Estimated by a model fitted to DFT

Crystal & Method & Remark & Result \\
\hline
Ti$_{2}$AlN(0001) on a VB$_{2}$(10$\bar{1}$1) substrate & estimated r²SCAN+rVV10 & - & work of separation (WoS) 4.9 J/m2 \\
YVO$_{4}$(100) on a Ca$_{2}$GeO$_{4}$(101) substrate & estimated r²SCAN+rVV10 & - & work of separation (WoS) 1.24 J/m2 \\
Au(001)/4H-type SiC(10$\bar{1}$0) & estimated r²SCAN+rVV10 & this method failed its lab check & interfacial cleavage energy 2.62 J/m2 \\
TbAs(100) on a MgB$_{2}$(10$\bar{1}$1) substrate & estimated r²SCAN+rVV10 & - & work of separation (WoS) 1.27 J/m2 \\
Pnma Bi2S3(100) on I-42d CuGaSe2(110) & estimated r²SCAN+rVV10 & - & work of separation (WoS) 0.39 J/m2 \\
PtSi(011) on a Cr$_{3}$C$_{2}$(001) substrate & estimated r²SCAN+rVV10 & - & work of separation (WoS) 3.42 J/m2 \\
Pm-3m VTc(110) on Pnma Ni3B(010) & estimated r²SCAN+rVV10 & - & work of separation (WoS) 5.17 J/m2 \\
FeCo(110) on a LaAsTe(101) substrate & estimated r²SCAN+rVV10 & this method failed a lab check: work of separation & work of separation (WoS) 1.44 J/m2 \\